Rough figures, taken from calculations and perturbed at random

1. TiO2 [P42/mnm], Sr on the Ti site paired with a Ti vacancy with charge -6, rutile: approximate r2SCAN (remark: The guest and the vacancy have formal charges of one sign, so they may repel, and be kept together only by the definition) kinetic barrier to long-range diffusion (in all three dimensions) 1.66 eV
2. rhombohedral LaAlO3 [R-3c], single N atom replacing O as a nearest neighbour of the N_O substitutional defect: approximate HSE06 (remark: the host may rearrange around N_O(+2)) binding energy associated with N_O(0) + N_O(+2) → N_O–N_O(+2) 2.87 eV
3. zinc-blende InP, complex of Se in place of one P atom and a missing P atom: approximate HSE06 (remark: the host may rearrange around Se_P–v_P(0)) +2/0 charge-state transition energy above the VBM 0.65 eV
4. HfZrO4 [Pc], yttrium in place of one zirconium atom beside a carbon atom occupying an oxygen site, an ordered alloy: approximate HSE06 +1/-1 thermodynamic level (from VBM) 2.7 eV
5. hexagonal La2O3, F at a site normally held by O adjacent to Hf on the La sublattice: approximate HSE06 transition level for +2/+1 relative to the VBM 4.45 eV
6. diamond cubic Si, complex of one Sn atom in place of a host Si atom and As substituting for Si at nearest-neighbour separation: approximate HSE06 E_B (neutral) 0.26 eV
7. rock-salt MgO, B substituting for Mg paired with N substituting for O: approximate HSE06 binding energy (positive if they attract) (B_Mg(-1) + N_O(-1) → B_Mg–N_O(-2)) 1.32 eV
8. baddeleyite-type HfO2, Sn_Hf-F_i complex: approximate HSE06 (remark: Sn_Hf–F_i can rearrange into a lower defect; the host may rearrange around F_i(0); F_i can rearrange into a lower defect) energy released by the reaction Sn_Hf(0) + F_i(0) → Sn_Hf–F_i(0) -0.26 eV
9. β-Ga2O3, Cl on the O sublattice with Zn occupying one Ga site as its nearest neighbour: approximate HSE06 association energy for Cl_O(+1) + Zn_Ga(0) → Cl_O–Zn_Ga(+1) 0.62 eV
10. SiO2 [P3221], P_i, q = -1, α-quartz: approximate HSE06 migration barrier (along [0 0 1]) 1.61 eV
11. HfSiO4 [I41/amd], first-neighbour pair formed by P occupying one Si site and Ti at a site normally held by Hf: approximate HSE06 fixed-charge binding energy for P_Si(-1) + Ti_Hf(-1) → P_Si–Ti_Hf(-2) 0.3 eV
12. cubic Y2O3, Hf_Y substitution next to a N atom occupying an O site: approximate HSE06 binding energy (positive if they attract) (Hf_Y(+1) + N_O(0) → Hf_Y–N_O(+1)) 0.52 eV
13. α-Al2O3 [R-3c], Ca_Al-La_Al pair: approximate HSE06 distance of the 0/-1 level below the conduction band 6.74 eV
14. 2H-AlN, interstitial H atom adjacent to one Sc atom in place of a host Al atom: approximate HSE06 energy lowering upon pairing, Sc_Al(0) + H_i(-1) → Sc_Al–H_i(-1) 0.94 eV
15. wurtzite ZnO, Ga on Zn's site next to N on O's site: approximate HSE06 binding energy (positive if they attract) (Ga_Zn(+1) + N_O(-1) → Ga_Zn–N_O(0)) 1.11 eV
16. wurtzite GaN, F_N-Mn_Ga pair: approximate HSE06 charge-conserving binding energy for F_N(+2) + Mn_Ga(0) → F_N–Mn_Ga(+2) 0.72 eV